ML-r2SCAN+rVV10 gives the As<sub>2</sub>S<sub>3</sub> bilayer (space group No. 2) (remark: this method failed a lab check) a W<sub>sep</sub> of 0.26 J/m^2.
ML-r2SCAN+rVV10 predicts that bilayer SbBr3 (remark: this method failed a lab check) has a W<sub>sep</sub> of 0.19 J/m^2.
ML-r2SCAN+rVV10 predicts that bilayer CdGa2S4 (remark: this method failed a lab check) has a W<sub>sep</sub> of 0.31 J/m^2.
ML-r2SCAN+rVV10 predicts that bilayer NbClSe2 (remark: this method failed a lab check) has a W<sub>sep</sub> of 0.28 J/m^2.